Estimates, from a fitted model

Columns: ML-estimated band gap [electron volts]; ML-estimated enthalpy of formation [eV/atom]; ML-estimated polycrystalline bulk modulus [gigapascals]; ML-estimated total thermal conductivity [W/(m K)]
ZnS0.8O0.2 = 3.09 -1.2 86 5.8
SnCl<sub>0.08</sub>Br<sub>1.92</sub> = 3.30 -0.9 20.0 0.61
Dy<sub>0.03</sub>Pr<sub>0.97</sub>ScO<sub>3</sub> [Pnma] = 5.64 -3.9 174 3.24
Hf<sub>0.29</sub>Ti<sub>0.71</sub>Se<sub>2</sub> = 0.13 -1.3 39.7 2.65
KCu3TiSe4 = 1.77 -0.8 35.1 1.19
Na<sub>3</sub>CrClO<sub>4</sub> = 3.01 -2.0 31.9 1.86
AgSb<sub>4</sub>S<sub>5</sub>F<sub>3</sub> = 2.04 -0.9 29.3 0.89
YAgS2 = 2.59 -1.6 61 1.17
Ru<sub>8</sub>I<sub>2</sub>S<sub>11</sub> = 1.00 -0.52 107 6.6
FeIn(SeO3)3 = 2.83 -1.2 43.5 2.33
Mg<sub>3</sub>GeAs<sub>2</sub>Se<sub>8</sub> = 1.63 -0.72 33.7 1.03
Rb<sub>0.92</sub>Cs<sub>0.08</sub>GeCl<sub>3</sub> = 3.89 -1.5 11.6 0.59
Tl0.2SiAg1.8Te3 = 0.76 -0.16 31.2 0.332
ZnTe2 = 1.11 -0.34 47.3 1.52
ZnYNaSe<sub>3</sub> = 2.48 -1.5 36.1 1.42
CoZn<sub>2</sub>AsO<sub>6</sub> = 2.78 -1.6 122 3.21